A machine-learned model estimated all of the following values to approximate the stated functional; they are not calculations or measurements. Some random noise has been added.

Based on ML-HSE06 hybrid DFT, the binding energy (positive if they attract) (between neutral defects) for C on O's site next to interstitial Cu in hexagonal La2O3 (P-3m1) is estimated at 3.8 eV.
Question: For the Au–Sr complex (Au_Mg–Sr_Mg) in MgO (Fm-3m), what is the pairing energy (energy released on pairing) for neutral pair from neutral constituents in ML-HSE06 hybrid DFT? Answer: 1.2 eV.
For the nearest-neighbour configuration of an adsorbed nitrogen atom and the Ru_Te substitutional defect in single-layer MoTe₂, the ML-HSE06 hybrid DFT neutral complex binding energy is about 1.80 eV.
The value we adopt for the ML-HSE06 hybrid DFT binding energy (positive if they attract) (between neutral defects) of Sb on Se's site next to interstitial N in zinc-blende ZnSe (F-43m) is 1.92 eV.
The predicted binding energy (positive if they attract) (between neutral defects) for a nitrogen-site vacancy paired with gold at an interstitial site in beta-Si$_{3}$N$_{4}$, using ML-HSE06 hybrid DFT, is about 4.49 eV.
In ML-HSE06 hybrid DFT, the association energy (positive means attraction) for neutral defects associated with the Cl<sub>O</sub>–P<sub>O</sub> complex in fluorite ceria is about 2.1 eV.
